A fitted model's guesses for materials that may not exist (not calculations)

ML-r2SCAN meta-GGA run on NaMgAu [Pnma] finished: mean imaginary part of the interband dielectric function from 800 to 2500 nm = 44